The following values are all machine-learning estimates of the named functional's results, rather than calculations or measurements. Some random noise has been added.

The table lists the ML-predicted r2SCAN interfacial segregation energy for the Se_Si substitutional defect in the interfacial region of amorphous Ta0.7Ga0.3O2.2/Si(001) (remark: an idealized interface; a learned potential made the glass) as about -0.86 eV.
For the Zn interstitial at the interface of Lu3Si5 (AlB2 type with ordered vacancies) on Ge(111) (remark: an idealized interface), ML-predicted r2SCAN gives the interface segregation energy (referenced to the dopant inside the semiconductor, negative if the best interface site attracts it) as about -2.1 eV.
Q: What is the ML-predicted r2SCAN segregation energy (final minus initial energy as the dopant leaves the semiconductor interior for the best interface site) for Zr at an interstitial site at the plane of contact between Hf2Cu (relaxed from COD 1524980) and Si(110) (remark: an idealized interface)? A: -2.2 eV.
ML-predicted HSE06 | the Zn_Ce substitutional defect as a nearest neighbour of one Ni atom in an interstitial position in fluorite CeO2 (remark: all defects neutral) | defect-pair binding energy | 5.2 eV
ML-predicted HSE06 predicts the binding energy (cost of moving the two defects far apart, all species neutral) for O at an interstitial site with one S atom in place of a host F atom as its nearest neighbour in fluorite CaF2 to be 3.1 eV.
The ML-predicted r2SCAN prediction for the dopant segregation energy (positive if the dopant prefers the semiconductor interior to every interface site) of an extra Hf atom between lattice sites at the junction of V2C and Si(001) (remark: an idealized interface) is -2.9 eV.
The ML-predicted HSE06 neutral binding energy (referenced to the two isolated neutral defects, positive if pairing is favoured) for the product of an interstitial W atom falling into the Ga vacancy in GaP (F-43m) is 4.8 eV.
Question: For a single Cl interstitial bound to the vacancy-centred Mg3V cluster in silicon, what is the interstitial detachment energy (cost of moving the added interstitial far from the cluster, all species neutral) in ML-predicted HSE06? Answer: about 4.4 eV.
Based on ML-predicted r2SCAN, the dopant segregation energy (best interface site relative to the semiconductor interior, negative if the interface is preferred) for one O atom in an interstitial position at the junction of Re and SiGe(001) (remark: an idealized interface) is estimated at about -0.6 eV.
The value we adopt for the ML-predicted HSE06 pair binding energy (neutral charge states, negative if unbound) of one C atom in an interstitial position and As substituting for O side by side in ZrO2 (P21/c) is about 0.78 eV.
The short answer is that the ML-predicted r2SCAN segregation energy (energy change on moving the dopant from inside the semiconductor to its most stable interface site) for NiGa (CsCl type) on SiGe(110) with one S atom in an interstitial position at the interface (remark: an idealized interface) is -3.1 eV.
With ML-predicted HSE06, the pair binding energy (neutral charge states, negative if unbound) for a vacancy on the O sublattice and one Au atom in an interstitial position in adjacent positions in the anatase TiO2 lattice is 3.6 eV.
Within ML-predicted HSE06, the pair stabilization energy (energy saved by combining two neutral defects into a neutral complex) for the first-neighbour pair formed by O substituting for As and an interstitial Pt atom in InGaAs2 comes to 1.21 eV.
